Surrogate-model predictions

[ML-estimated DFT-HSE06] corundum (Al₂O₃), complex formed by Cl incorporated on the O sublattice and Li incorporated on the Al sublattice (Cl_O–Li_Al) (remark: shallow levels aren't counted): transition level above valence band (+2/+1) = 0.52 eV
[ML-predicted DFT-HSE06] CuAu-I ordered GaInAs₂, complex formed by P incorporated on the In sublattice and a Ni interstitial (P_In–Niᵢ), alloy in an ordered configuration (remark: shallow levels aren't counted): transition level above valence band (+1/0) = 0.41 eV
[ML-DFT-HSE06] monoclinic HfO₂, complex formed by Cu incorporated on the Hf sublattice and Sr incorporated on the Hf sublattice (Cu_Hf–Sr_Hf) (remark: shallow levels aren't counted): transition level above valence band (+1/0) = 0.35 eV
[ML-estimated DFT-HSE06] zircon-type ZrSiO₄, complex formed by Ti incorporated on the Si sublattice and a F interstitial (Ti_Si–Fᵢ) (remark: shallow levels aren't counted): transition level above valence band (0/-1) = 1.41 eV
[ML-estimated DFT-HSE06] zinc-blende GaAs, complex formed by Al incorporated on the Ga sublattice and Si incorporated on the As sublattice (Al_Ga–Si_As) (remark: shallow levels aren't counted): transition level above valence band (0/-1) = 0.01 eV
[ML-DFT-HSE06] wurtzite ZnO (P6₃mc), complex formed by a vacant Zn site and a Li interstitial (Va_Zn–Liᵢ) (remark: shallow levels aren't counted): transition level above valence band (+1/0) = 0.08 eV
[estimated DFT-HSE06] monoclinic ZrO2 (P21/c), Ca on Zr's site next to Hf on Zr's site (remark: shallow levels aren't counted): transition level above valence band (0/-2) = 1.26 eV
[estimated DFT-HSE06] ZrHfO₄ (Pc), complex formed by Al incorporated on the Hf sublattice and Ca incorporated on the Hf sublattice (Al_Hf–Ca_Hf), alloy in an ordered configuration (remark: shallow levels aren't counted): transition level above valence band (-1/-3) = 1.75 eV
[ML-estimated DFT-HSE06] bixbyite In2O3 (Ia-3), Ag on In's site next to F on O's site (remark: shallow levels aren't counted): transition level above valence band (+1/0) = 0.75 eV
[estimated DFT-HSE06] beta-Si₃N₄, complex formed by a Si-on-N antisite and Sn incorporated on the Si sublattice (Si_N–Sn_Si) (remark: shallow levels aren't counted): transition level above valence band (-1/-3) = 4.99 eV
[ML-DFT-HSE06] C-type Y₂O₃, complex formed by B incorporated on the Y sublattice and In incorporated on the Y sublattice (B_Y–In_Y) (remark: shallow levels aren't counted): transition level above valence band (-2/-3) = 5.52 eV
[surrogate DFT-HSE06] beta-Ga₂O₃, complex formed by F incorporated on the O sublattice and a Na interstitial (F_O–Naᵢ) (remark: shallow levels aren't counted): transition level above valence band (+2/0) = 4.16 eV
[estimated DFT-HSE06] wurtzite GaN (P6₃mc), complex formed by a Li interstitial and a N self-interstitial (Liᵢ–Nᵢ) (remark: shallow levels aren't counted): transition level above valence band (+1/0) = 1.72 eV
[ML-DFT-HSE06] zinc-blende InP, complex formed by Cd incorporated on the In sublattice and a F interstitial (Cd_In–Fᵢ) (remark: shallow levels aren't counted): transition level above valence band (0/-2) = 0.73 eV
[surrogate DFT-HSE06] BN (F4̄3m), complex formed by Ge incorporated on the B sublattice and Si incorporated on the N sublattice (Ge_B–Si_N) (remark: shallow levels aren't counted): transition level above valence band (+1/0) = 1.55 eV
[surrogate DFT-HSE06] diamond-cubic Ge (Fd-3m), In on Ge's site next to Zn on Ge's site (remark: shallow levels aren't counted): transition level above valence band (-1/-2) = 0.33 eV
[ML-estimated DFT-HSE06] 2H-MoS₂ (P6₃/mmc), complex formed by C incorporated on the S sublattice and Si incorporated on the Mo sublattice (C_S–Si_Mo) (remark: shallow levels aren't counted): transition level above valence band (0/-1) = 0.34 eV
[estimated DFT-HSE06] sinoite (Si₂N₂O), complex formed by a N-on-O antisite and a Fe interstitial (N_O–Feᵢ) (remark: shallow levels aren't counted): transition level above valence band (+1/0) = 2.08 eV
[estimated DFT-HSE06] ceria (CeO₂), complex formed by In incorporated on the Ce sublattice and W incorporated on the Ce sublattice (In_Ce–W_Ce) (remark: shallow levels aren't counted): transition level above valence band (-1/-2) = 3.48 eV
[ML-DFT-HSE06] c-Si, complex formed by substitutional I and a H interstitial (I_Si–Hᵢ) (remark: shallow levels aren't counted): transition level above valence band (+1/0) = 1.04 eV
[surrogate DFT-HSE06] alpha-quartz SiO₂ (P3₂21), complex formed by C incorporated on the Si sublattice and Li incorporated on the Si sublattice (C_Si–Li_Si) (remark: shallow levels aren't counted): transition level above valence band (0/-1) = 2.37 eV
[ML-predicted DFT-HSE06] rhombohedral AlLaO₃, complex formed by As incorporated on the Al sublattice and Zr incorporated on the La sublattice (As_Al–Zr_La) (remark: shallow levels aren't counted): transition level above valence band (-1/-2) = 4.98 eV
[ML-predicted DFT-HSE06] cubic ZnSe, complex formed by a vacant Se site and a Mn interstitial (Va_Se–Mnᵢ) (remark: shallow levels aren't counted): transition level above valence band (+3/+2) = 0.59 eV
[ML-DFT-HSE06] 4H-SiC (P63mc), N on C's site next to Zn on C's site (remark: shallow levels aren't counted): transition level above valence band (+1/0) = 0.83 eV